Estimated by a model fitted to DFT

CaCd2P2(10-11)/MgGeAs2(110) | ML-r2SCAN+rVV10 | work of separation 0.6 J m-2
LiPd(10-10)/ZrS2(0001) | ML-r2SCAN+rVV10 (remark: this method failed a lab check: work of separation) | work of separation 1.4 J m-2
Cs2PbCl6(110)/PbF2(110) | ML-r2SCAN+rVV10 | work of separation 0.2 J m-2
Pm-3m TiRu(110) on P42/nmc Nb4O5(101) | ML-r2SCAN+rVV10 | work of separation 3 J m-2
AgMg(110) on N-ended TaN(0001) (tungsten carbide structure) | ML-r2SCAN+rVV10 (remark: this method has passed no lab check, and failed one on pairs that react) | work of separation 3.3 J m-2
Fe3Al2Si4(010)/BaMgF4(010) | ML-r2SCAN+rVV10 (remark: this method failed a lab check: work of separation) | work of separation 0.6 J m-2
Zr5Al3C(0001)/La2O2Se(0001) | ML-r2SCAN+rVV10 (remark: this method failed a lab check: work of separation) | work of separation 1.6 J m-2
Bi(0001) on a CaO(110) substrate | ML-r2SCAN+rVV10 (remark: this method failed a lab check: a work of adhesion's change between two substrates) | work of separation 0.6 J m-2
Pd(001) on Ta-ended TaN(10−12) (tungsten carbide structure) | ML-r2SCAN+rVV10 (remark: this method has passed no lab check, and failed one on pairs that react) | work of separation 5 J m-2
LuPd(110)/Ga(100) | ML-r2SCAN+rVV10 | work of separation 2.3 J m-2
NiAl(110)/HfRu(100) | ML-r2SCAN+rVV10 | work of separation 4.1 J m-2
Li3Sb(110)/cubic CdS(110) | ML-r2SCAN+rVV10 | work of separation 0.8 J m-2
P42/m PdS(001) on P42/mnm TiO2(100) | ML-r2SCAN+rVV10 | work of separation 0.5 J m-2
ZnV2O6(201)/tetragonal PbTiO3(210) | ML-r2SCAN+rVV10 | work of separation 1.5 J m-2
Os(0001)/Zr5Al3C(0001) | ML-r2SCAN+rVV10 | work of separation 4.8 J m-2
SiO2(001) (I-42d)/Pr2O2S(0001) | ML-r2SCAN+rVV10 | work of separation 2.3 J m-2